Properties predicted by machine learning for real and hypothetical materials (not first-principles results)

ML-HSE06 run on In7N8Sc (C2/c, #15), Sn incorporated on the In sublattice (remark: further charges may be stable) finished: ε(+/0) − Ev = 1.2 eV
ML-r²SCAN run on Mo2NNb2O12Ta (P-43m, #215), (1 1 0) face finished: valence band maximum below the vacuum level = 7.8 eV